Surrogate-model predictions

Pt_Si-Ag_Si in diamond cubic Si (space group Fd-3m) was studied in ML-HSE06, where its pair binding energy (positive = bound) for Fermi energy at mid-gap equals 1.54 eV. Within ML-HSE06, Sb_Al-Ca_Al in wurtzite AlN (space group P6_3mc) is found to have a pair binding energy (positive = bound) for (Ca_Al–Sb_Al)^{2+} from Ca_Al^{0} + Sb_Al^{2+} of 0.32 eV. N_Si-Cl_C in 3C-SiC was studied in ML-estimated HSE06, where its pair binding energy (positive = bound) for neutral defects equals 3.04 eV. Sr on In's site next to interstitial H in bixbyite In2O3 (space group Ia-3) was studied in estimated HSE06, where its pair binding energy (positive = bound) for Fermi level at the host's own trapped hole's level equals 0.18 eV. Within ML-predicted HSE06, Cl on O's site next to Mo on Ga's site in β-Ga2O3 (space group C2/m) is found to have a pair binding energy (positive = bound) for (Cl_O–Mo_Ga)^{+} from Cl_O^{+} + Mo_Ga^{0} of 0.02 eV. Y_Hf-Ta_Si in zircon-type HfSiO4 was studied in surrogate HSE06, where its pair binding energy (positive = bound) for (Ta_Si–Y_Hf)^{+} from Ta_Si^{+} + Y_Hf^{0} equals 0.16 eV. Within estimated HSE06, N_i-F_i in monoclinic HfO2 is found to have a pair binding energy (positive = bound) for (F_i–N_i)^{4-} from F_i^{-} + N_i^{3-} of -0.1 eV. Within surrogate HSE06, F_i-B_Al in alpha-Al2O3 is found to have a pair binding energy (positive = bound) for Fermi energy at the valence band edge of 0.54 eV. Within ML-HSE06, F_i-K_Ga in wurtzite GaN is found to have a pair binding energy (positive = bound) for neutral defects of 1.7 eV. Within ML-predicted HSE06, Li_Zn-Ge_In in ZnGaInO4 (space group P2/m) (an ordered alloy) is found to have a pair binding energy (positive = bound) for Fermi energy at mid-gap of 0.39 eV. W_B-Sn_B in hexagonal BN was studied in surrogate HSE06, where its pair binding energy (positive = bound) for neutral defects equals 2.09 eV. V_O-C_Al in rhombohedral AlLaO3 (space group R-3c) was studied in ML-HSE06, where its pair binding energy (positive = bound) for (C_Al–V_O)^{4+} from C_Al^{2+} + V_O^{2+} equals 0.55 eV.